Surrogate-model predictions

When one Na atom in place of a host Sc atom and one Mn atom in an interstitial position side by side in bixbyite Sc2O3 is calculated with surrogate HSE06, the defect-pair binding energy for Na_Sc(-2) + Mn_i(+3) → Na_Sc–Mn_i(+1) is 2.37 eV.
We ran surrogate HSE06 on the V_Zn defect as a nearest neighbour of a single Cu interstitial in zinc-blende ZnTe and found that its fixed-charge binding energy for v_Zn(0) + Cu_i(+1) → v_Zn–Cu_i(+1) is 0.58 eV.